ML-r2SCAN+rVV10 gives Ac2 O3 [#152] a bulk modulus of 105 GPa.